Approximate values from a learned model for real and hypothetical materials (not first-principles results):

Formula & Space group & Case & Theory & Phonon frequency below which 50% of the heat is carried [cm⁻¹] \\
\hline
CrIn$_2$AsF$_8$ & P-1, triclinic & at a temperature of 300 K & ML-r²SCAN+U+rVV10 & 49.1 \\
strontium copper fluoride (Sr$_2$CuF$_6$) & P2$_1$/c, monoclinic & at a temperature of 300 K & ML-r²SCAN+U & 42.8 \\
CsRb2Ho(PO4)2 & P-3m1 & at 300 K & ML-r2SCAN & 52.2 \\
Ga$_4$CdSbP$_3$Se$_{13}$ & C2/m, monoclinic & at a temperature of 300 K & ML-r²SCAN+rVV10 & 23.9 \\
SbAsOSeS & P2$_1$/c, monoclinic & at a temperature of 300 K & ML-r2SCAN & 32.1 \\
TiAl13AgO21 & I-4 & at 300 K & ML-r2SCAN & 97 \\
potassium silver zirconium telluride (K$_2$Ag$_2$ZrTe$_4$) & C2/m, monoclinic & at a temperature of 300 K & ML-r2SCAN & 25.4 \\
barium yttrium silver telluride (BaYAgTe$_3$) & P2$_1$/m, monoclinic & at a temperature of 300 K & ML-r²SCAN+rVV10 & 28.2 \\
sodium chromium sulfide (NaCr$_3$S$_5$) & C2/m, monoclinic & at a temperature of 300 K & ML-r2SCAN & 87.6 \\
GaAsO$_3$ & Immm, orthorhombic & at a temperature of 300 K & ML-r2SCAN & 58.6 \\
YBa$_2$SbO$_6$ & Pc, monoclinic & at a temperature of 300 K & ML-r2SCAN & 58.3 \\
MoGeF$_6$ & P-31c, trigonal & at a temperature of 300 K & ML-r²SCAN+U & 43.5 \\